Machine-learning estimates, not calculations

ML-r²SCAN+rVV10 predicts that cubic Nb<sub>3</sub>Au(110) grown on cubic ZnTe(110) (remark: this method failed a lab check: work of separation) has an ideal work of separation of 2.2 J/m².
ML-r²SCAN+rVV10 predicts that cubic Ba<sub>3</sub>SnO(111) grown on cubic LiGa(111) has an ideal work of separation of 1.11 J/m².
ML-r²SCAN+rVV10 gives rhombohedral SrNiF<sub>6</sub>(11-20) grown on tetragonal BiOF(001) an ideal work of separation of 0.54 J/m².
ML-r²SCAN+rVV10 predicts that R-3 La4Ti3O12(0001) on P63/mmc BaNiO3(10-10) has an ideal work of separation of 1.02 J/m².
ML-r²SCAN+rVV10 gives tetragonal La<sub>2</sub>BiO<sub>2</sub>(101) grown on hexagonal MnSb(10-10) an ideal work of separation of 1.06 J/m².
ML-r²SCAN+rVV10 predicts that tetragonal CuAu(110) grown on orthorhombic SrCaSi(001) (remark: this method failed a lab check: work of separation) has an ideal work of separation of 2.03 J/m².
ML-r²SCAN+rVV10 gives cubic LaPd<sub>3</sub>(110) grown on cubic InP(110) (remark: this method failed a lab check: work of separation) an ideal work of separation of 2.37 J/m².
ML-r²SCAN+rVV10 predicts that the wolframite-type InTaO<sub>4</sub>(−111)–Be(0001) interface (remark: this method failed a lab check: a work of adhesion's change between two substrates) has an ideal work of separation of 1.51 J/m².